Surrogate-model predictions

| Formula | Theory | Remark | Work of separation [J m⁻²] |
|---|---|---|---|
| P-3m1 HfTe2(0001) on Fm-3m Rb2PtCl6(111) | ML-predicted r2SCAN+rVV10 | this method failed a lab check: work of separation | 0.24 |